Rough figures, taken from calculations and perturbed at random

According to approximate r2SCAN, Ge migration by the interstitial mechanism in SiO2 in P3221 (α-quartz, charge 0) (remark: r2SCAN's barrier changed by +0.38 eV from the smaller supercell to the larger, so it may not be converged in the cell's size; The lowest form's or the saddle's largest moves, in the smaller cell and then in HSE06, add up to over 0.8 Å, so HSE06's value is less sure) has a migration barrier along [0 0 1] of 1.23 eV. According to approximate HSE06, interstitial Au (Au_i) diffusion in rhombohedral yttrium oxyfluoride in R-3m, #166 (+1 charge state) has a migration barrier in the (0 0 1) plane of 2.14 eV. At the approximate r2SCAN level, interstitial K (K_i) diffusion in rutile tin dioxide in P42/mnm, #136 (+1 charge state) shows a migration barrier along [0 0 1] of 0.64 eV. According to approximate r2SCAN, interstitial Ti (Ti_i) diffusion in bixbyite yttrium oxide in Ia-3, #206 (+2 charge state, unpaired electrons: 2) has a migration barrier for 3D diffusion of 1.87 eV. At the approximate HSE06 level, interstitial K (K_i) diffusion in wurtzite zinc oxide in P63mc, #186 (+1 charge state) shows a migration barrier in the (0 0 1) plane of 0.81 eV. According to approximate HSE06, interstitial Mg (Mg_i) diffusion in orthorhombic yttrium fluoride in Pnma, #62 (+2 charge state) has a migration barrier along [0 1 0] of 1.75 eV. At the approximate r2SCAN level, vacancy-assisted diffusion of substitutional In on Co sites in fluorite-type cobalt disilicide in Fm-3m, #225 shows a migration barrier for 3D diffusion of 3.15 eV. At the approximate r2SCAN level, interstitial N (N_i) diffusion in zinc-blende ZnSe in F-43m, #216 (neutral, unpaired electrons: 1) shows a migration barrier for 3D diffusion of 1.62 eV. At the approximate r2SCAN level, interstitial Pt (Pt_i) diffusion in rhombohedral lithium tantalate in R3c, #161 (neutral) shows a migration barrier along [2 1 1] of 0.2 eV. According to approximate r2SCAN, vacancy-assisted diffusion of substitutional Si on In sites in bixbyite indium oxide in Ia-3, #206 (-2 charge state) has a migration barrier for 3D diffusion of 2.19 eV. According to approximate r2SCAN, Li migration by the interstitial mechanism in BN in P63/mmc (hexagonal, charge +1) has a migration barrier in the (0 0 1) plane of 0.72 eV. According to approximate r2SCAN, Ag migration by the interstitial mechanism in HfSiO4 in I41/amd (zircon-type, charge 0, unpaired electrons: 1) has a migration barrier along [0 0 1] of 0.49 eV. At the approximate r2SCAN level, interstitial Ca (Ca_i) diffusion in rutile germanium dioxide in P42/mnm, #136 (+2 charge state) shows a migration barrier along [0 0 1] of 0.14 eV.